Surrogate-model predictions

film of fcc Co(100) on cubic V$_{3}$Ge(100) | ML-estimated r2SCAN+rVV10 | work of separation 4.73 J/m²
F-43m GaN(110) on Pa-3 RuTe2(100) | ML-estimated r2SCAN+rVV10 | work of separation 0.79 J/m²
P63/mmc Sr(0001) on F-43m InAs(110) | ML-estimated r2SCAN+rVV10 (remark: this method failed a lab check: work of separation) | work of separation 1.48 J/m²
film of rhombohedral AgInO$_{2}$(01$\bar{1}$2) on cubic CeO$_{2}$(111) | ML-estimated r2SCAN+rVV10 | work of separation 1.1 J/m²
film of rock-salt ThP(100) on orthorhombic Y$_{3}$Ge$_{4}$(001) | ML-estimated r2SCAN+rVV10 | work of separation 1.34 J/m²
film of tetragonal Sr$_{3}$Ti$_{2}$O$_{7}$(001) on trigonal SnSe$_{2}$(0001) | ML-estimated r2SCAN+rVV10 | work of separation 0.42 J/m²
film of tetragonal CaO$_{2}$(001) on spinel MgSc$_{2}$S$_{4}$(100) | ML-estimated r2SCAN+rVV10 | work of separation 0.48 J/m²
YB$_{6}$(111)–CuPd(110) interface | ML-estimated r2SCAN+rVV10 (remark: this method has passed no lab check, and failed one on pairs that react) | work of separation 2.63 J/m²
P-3m1 Ba3MgNb2O9(11-20) on F-43m LiAlGe(110) | ML-estimated r2SCAN+rVV10 | work of separation 1.2 J/m²
film of orthorhombic BaCl$_{2}$(100) on cubic BP(110) | ML-estimated r2SCAN+rVV10 | work of separation 0.67 J/m²
film of orthorhombic InBr(010) on orthorhombic BiF$_{3}$(010) | ML-estimated r2SCAN+rVV10 | work of separation 0.28 J/m²
film of cubic TiIr$_{3}$(110) on orthorhombic Sb$_{2}$S$_{3}$(101) | ML-estimated r2SCAN+rVV10 (remark: this method failed a lab check: work of separation) | work of separation 2.84 J/m²